Surrogate-model predictions (not simulated directly)

Q: What does ML-HSEsol give for Ga2GeO5 (C2/m)?
A: The atomic volume is 11 Å3/atom.

Task: estimate the ML-r2SCAN+rVV10 and r2SCAN result for Tl₄BeP₄S (R3m, No. 160).
Answer: sum of IR intensities 4476 km/mol

Task: estimate the ML-r2SCAN meta-GGA result for CaPt2InSi (P4/nmm).
Answer: real part of the dielectric function at 633 nm -10

Q: What does ML-r2SCAN meta-GGA give for Ru₂V₃NbTa₄ (I4/mmm, No. 139)?
A: The figure of merit ρ_0λ is 11 ×10⁻¹⁶ Ω m².